Estimates, from a fitted model

Table. ML-estimated band gap [electron volts].
AgLaAlS4: 2.72
ZnTl2SiS4 [Pmn21]: 2.72
SrIr4Al0.1In1.9Ge4: 0.25
LuTa0.95Nb0.05O4: 4.92
SnZr0.16Ti0.84Se3: 0.69
Ca2Ir0.6Os1.4O7: 0.16
Tm2Ag4Te5: 0.90
Zn0.8Mg0.2Se: 2.91
Sm3Gd(SO)3: 2.82
CsRb2VCl6: 2.50
K0.4Li0.6SnI3: 1.84
Li0.8Zn0.9Ge1.1Ga0.2N3: 3.07
Tl2GeS3: 2.09
BiS0.05Te0.95I [Pnma]: 0.56
ZnGa2SO3: 3.85
As9Hg10P6Cl5: 1.42
SrIr4In2Si4: 0.32
FK0.8Na0.2: 10.34
Mg2Ge0.9Si0.1: 0.70
TbMgS2.49O0.51 [Pnma]: 2.67
W6Cl2O11: 1.71
Li0.96Ag0.04Cu3TiTe4: 1.33
Mn4As2Br3: 2.16
NaNd(Te2O5)2: 3.78
SrAlO2: 3.62
Zr0.75Hf0.25O2: 5.13
La2Ca2Se2O3: 3.30
TaMn2Cr2Bi3O15: 1.53
Ba2ZnS5: 2.76
beryllium phosphide: 1.56
TbBiW2O9 [Pnma]: 3.23
Sn0.17Ca0.83S: 2.81